Properties predicted by machine learning for known or invented materials:

1. interface of AgNbO3 with Ca0.5Pb0.5Sn0.25Ti0.75O3 on K0.5Ag0.5Nb0.75Sb0.25O3(001): an ML model of a dielectric-dependent hybrid+SOC (remark: this method failed a lab check) electron barrier from the first layer into the second 0.69 eV
2. interface of LaxY1−xLuO3 (x = 0.5) with BaSnO3 on La0.5Bi0.5In0.5Y0.5O3(001): an ML model of a dielectric-dependent hybrid+SOC (remark: this method failed a lab check) electron barrier from the first layer into the second -4.04 eV
3. Ba0.5Pb0.5SnO3/Ba0.5Pb0.5HfO3 on SrZr0.75Ti0.25O3(001): an ML model of a dielectric-dependent hybrid+SOC (remark: this method failed a lab check) electron barrier from the first layer into the second 1.55 eV
4. interface of SrxPb1−xHfO3 (x = 0.5) with SrGeO3 on PrScO3(001): an ML model of a dielectric-dependent hybrid+SOC (remark: this method failed a lab check) electron barrier from the first layer into the second -2.59 eV